Machine-learning estimates, not calculations

Task: estimate the estimated r²SCAN+rVV10 result for orthorhombic W2C(010) on a cubic Cu3Au(110) substrate.
Answer: work of separation 3.64 J/m²

Task: estimate the estimated r²SCAN+rVV10 result for TiN(001) on NbC(110) (rock salt structure) (remark: this method has passed no lab check, and failed one on pairs that react).
Answer: work of separation 2.77 J/m²

Task: estimate the estimated r²SCAN+rVV10 result for orthorhombic TaNi3(100) on a cubic LaH2(110) substrate.
Answer: work of separation 1.89 J/m²

Task: estimate the estimated r²SCAN+rVV10 result for cubic NdCd(100) on a tetragonal HfH2(112) substrate.
Answer: work of separation 2.18 J/m²

Task: estimate the estimated r²SCAN+rVV10 result for cubic Mo3Ga(111) on a cubic Mo(111) substrate.
Answer: work of separation 5.02 J/m²

Q: What does estimated r²SCAN+rVV10 give for orthorhombic CrB4(101) on a tetragonal NbIr(100) substrate?
A: The work of separation is 4.14 J/m².

Task: estimate the estimated r²SCAN+rVV10 result for hexagonal Pd2Si(11-21) on a tetragonal Pt3Ge(101) substrate.
Answer: work of separation 3.15 J/m²

Task: estimate the estimated r²SCAN+rVV10 result for cubic MgCu2(111) on a tetragonal Ta2Ni(110) substrate.
Answer: work of separation 4.42 J/m²

Q: What does estimated r²SCAN+rVV10 give for cubic SrZrO3(110) on a cubic SrF2(110) substrate?
A: The work of separation is 1.01 J/m².

Q: What does estimated r²SCAN+rVV10 give for tetragonal Hf3Ge2(111) on a cubic Rh(110) substrate?
A: The work of separation is 5.44 J/m².

Q: What does estimated r²SCAN+rVV10 give for TaN(11-20) (P-62m) on a rhombohedral B6P(10-11) substrate (remark: this method failed a lab check: work of separation)?
A: The work of separation is 2.86 J/m².

Q: What does estimated r²SCAN+rVV10 give for hexagonal Tc(0001) on a cubic Cu(110) substrate?
A: The work of separation is 3.65 J/m².

Q: What does estimated r²SCAN+rVV10 give for hexagonal Pd2Si(10-10) on a triclinic HfZrO4(101) [baddeleyite (-101)] substrate (remark: this method failed a lab check: work of separation)?
A: The work of separation is 1.74 J/m².

Q: What does estimated r²SCAN+rVV10 give for F-43m ZnS(111)B on Fd-3m C(111)?
A: The work of separation is 2.4 J/m².

Q: What does estimated r²SCAN+rVV10 give for tetragonal Mo3B2(100) on a cubic Fe4N(100) substrate?
A: The work of separation is 5.9 J/m².

Q: What does estimated r²SCAN+rVV10 give for hexagonal Sc2O2S(0001) on a rhombohedral B6P(10-11) substrate?
A: The work of separation is 1.73 J/m².

Task: estimate the estimated r²SCAN+rVV10 result for Pnnm CrB4(100) on P-3m1 CaMg2Sb2(0001) (remark: this method failed a lab check: work of separation).
Answer: work of separation 2.48 J/m²

Q: What does estimated r²SCAN+rVV10 give for monoclinic TaSb2(001) on a cubic TbZn(100) substrate?
A: The work of separation is 3.13 J/m².

Task: estimate the estimated r²SCAN+rVV10 result for tetragonal ZrSiO4(110) on a tetragonal RbN3(001) substrate.
Answer: work of separation 0.61 J/m²

Q: What does estimated r²SCAN+rVV10 give for Pmmn Cu3Ge(001) on Cmcm ScGe(111)?
A: The work of separation is 2.04 J/m².

Task: estimate the estimated r²SCAN+rVV10 result for cubic Al(100) on a cubic TbN(100) substrate (remark: this method failed a lab check: work of separation).
Answer: work of separation 1.59 J/m²

Q: What does estimated r²SCAN+rVV10 give for hexagonal Nd(0001) on a cubic LuN(100) substrate (remark: this method failed a lab check: work of separation)?
A: The work of separation is 1.61 J/m².

Q: What does estimated r²SCAN+rVV10 give for orthorhombic CuSe2(010) on a monoclinic HfSe3(10-1) substrate (remark: this method failed a lab check: work of separation)?
A: The work of separation is 0.44 J/m².

Q: What does estimated r²SCAN+rVV10 give for Cmc21 Gd3GaO6(110) on Pm-3m TlCl(100)?
A: The work of separation is 0.61 J/m².